Surrogate-model predictions

formula	theory	remark	W_sep [J m-2]
TeO2(110) (P41212) on In2Si2O7(010) (C2/m)	ML-r²SCAN+rVV10	-	1.04
P-3m1 NiTe2(0001) on Fm-3m NaCl(110)	ML-r²SCAN+rVV10	this method failed a lab check: work of separation	0.24
Ba2ZrS4(001) (I4/mmm) on ZrGeO4(001) (I41/a)	ML-r²SCAN+rVV10	-	0.81
Sb2Te(0001) (P-3m1) on K(111) (Im-3m)	ML-r²SCAN+rVV10	-	0.91
W2C(111) (Pbcn) on Li(100) (Im-3m)	ML-r²SCAN+rVV10	-	2.69
Cu3NbS4(110) (P-43m) on YScO3(001) (Pnma)	ML-r²SCAN+rVV10	-	1.25
MoO3(100) (Pnma) on Ca3Ti2O7(100) (Cmc21)	ML-r²SCAN+rVV10	-	0.64
V2C(111) covered by Na(110)	ML-r²SCAN+rVV10	this method has passed no lab check, and failed one on pairs that react	1.23
Ta2B(211) (I4/mcm) on TiN(100) (Fm-3m)	ML-r²SCAN+rVV10	-	2.51
LiZn(111) (Fd-3m) on CuAl2(101) (I4/mcm)	ML-r²SCAN+rVV10	-	1.84
Fm-3m Ag(100) on P63/mmc Hf(10-10)	ML-r²SCAN+rVV10	-	2.81
Amm2 BaTiO3(010) on Fm-3m SrF2(110)	ML-r²SCAN+rVV10	-	0.91
Fm-3m Rh(100) on Imma BaAg2(112)	ML-r²SCAN+rVV10	-	2.85
AlAs(110) (F-43m) on SrN2O6(110) (Pa-3)	ML-r²SCAN+rVV10	-	0.69
Nb5Te4(110) (I4/m) on LiPb(11-20) (R-3m)	ML-r²SCAN+rVV10	-	0.6
Ta-terminated TaB2(0001) covered by Na(110)	ML-r²SCAN+rVV10	this method has passed no lab check, and failed one on pairs that react	1.39
ScN(001) covered by Sr(111)	ML-r²SCAN+rVV10	this method failed its lab check	0.68
P63/mmc MoTe2(0001) on Pnma SrCaGe(001)	ML-r²SCAN+rVV10	-	0.63
Pm-3m Ti3InN(110) on Fm-3m TbAs(100)	ML-r²SCAN+rVV10	-	2.48
PtCoO2(01-12) (R-3m) on NbN(10-10) (P-6m2)	ML-r²SCAN+rVV10	-	2.37
Pm-3m ScRh3(110) on Fm-3m Be2C(111)	ML-r²SCAN+rVV10	this method failed a lab check: work of separation	2.8
SrMg2N2(0001) (P-3m1) on Rb2PtCl6(111) (Fm-3m)	ML-r²SCAN+rVV10	-	0.67
Fm-3m BaSe(100) on P63mc ZnO(0001)A	ML-r²SCAN+rVV10	-	0.98
HfS2(0001) (P-3m1) on MgF2(101) (P42/mnm)	ML-r²SCAN+rVV10	-	0.24
TmTl(110) (Pm-3m) on AlInN2(100) (Pmc21) [wurtzite (11-20)]	ML-r²SCAN+rVV10	this method failed a lab check: work of separation	2.26
HfZrO4(102) (P21) [ferroelectric hafnia (210)] on Zr3GeO8(101) (I-42m)	ML-r²SCAN+rVV10	-	3.03
P6/mmm NbAu2(10-10) on Pm-3m ZrRh3(100)	ML-r²SCAN+rVV10	-	5.76
CoSn2(100) (I4/mcm) on Dy(10-11) (P63/mmc)	ML-r²SCAN+rVV10	-	2.57
LiPb(11-20) (R-3m) on Rh2S3(001) (Pbcn)	ML-r²SCAN+rVV10	this method failed a lab check: work of separation	1.55
CdTe(100) (F-43m) on ZnF2(110) (P42/mnm)	ML-r²SCAN+rVV10	-	0.42
Y4C5(110) (Pbam) on YCu5(10-10) (P6/mmm)	ML-r²SCAN+rVV10	-	2.09
PdCoO2(01−12) covered by Ti(0001)	ML-r²SCAN+rVV10	this method has passed no lab check, and failed one on pairs that react	4.93